| crystal | symmetry | system | method | remark | result |
|---|---|---|---|---|---|
| TaAl₃/c-BN(001) Schottky contact | - | - | ML-r²SCAN with HSE06 band edges | this method failed a lab check | n-type SBH 2.99 eV |
| monoclinic O₇Si₂Tl₆ | C2/m, monoclinic | - | ML-r²SCAN+rVV10 | - | predicted Eg 1.76 eV |
| Ag3Th4S8 | C2/m | neutral S vacancy, S-rich | ML-r²SCAN+rVV10 | - | defect formation energy 3.70 eV |
| a-Si₀.₉₁Mg₀.₀₉O₀.₇₆₄N₀.₇₆₄ | - | - | ML-r²SCAN+rVV10 | a learned potential made the glass | formation energy -1.92 eV/atom |
| LaRh₂/Si(110) Schottky contact | - | - | ML-r²SCAN with HSE06 band edges | this method failed a lab check | n-type SBH 0.58 eV |
| tetragonal Al₂S₅SrZn | I4/mcm, tetragonal | - | ML-r2SCAN | - | electronic part of the relative permittivity at the r²SCAN level 4.77 |
| orthorhombic S₂Sc₄Sn | Cmcm, orthorhombic | - | ML-r2SCAN | - | intrinsic resistivity at 300 K 79 micro-ohm cm |
| NbP(001) contact to CaMgC₂O₆(10-14) | - | - | ML-r²SCAN+rVV10 with HSE06 band edges | this method failed a lab check | n-type SBH 2.10 eV |